Properties predicted by machine learning for real and hypothetical materials (not calculations)

YSc(AsO4)2 [I-4m2] (at 300 K) was studied in ML-r²SCAN, where its isotopically pure lattice thermal conductivity equals 6.7 W/(m K).
amorphous phosphorus tantalum zirconium hafnium oxide (P₀.₃₉Ta₀.₃₁Zr₀.₂₅Hf₀.₀₅O₂.₃₅) was studied in ML-r²SCAN (remark: a learned potential made the glass), where its static dielectric constant equals 11.6.
Within ML-RPBE, the (111) surface of Li4TmZn2In2Sn3 [F-43m] is found to have an adsorption energy of N by RPBE of 0.02 eV.
Within ML-r2SCAN+U and HSE06, CsCr2OsO6 [Cmc21] is found to have a static dielectric constant of 8.6.
Within ML-r²SCAN, RhPtTi₄C₃ [C2, No. 5] is found to have a predicted band gap of 0.00 eV.
Be₂RbAsH₂ [Cmcm, No. 63] was studied in ML-r²SCAN, where its electron effective mass equals 0.56 m_e.
Within ML-HSE, amorphous Si73Y14La13 oxide (remark: a learned potential made the glass) is found to have a predicted gap with tail states of 5.86 eV.
Within ML-r2SCAN with HSE06's shift, amorphous Si60Nb30B10 oxide (remark: a learned potential made the glass; this method failed a lab check) is found to have a predicted Tauc gap of 4.79 eV.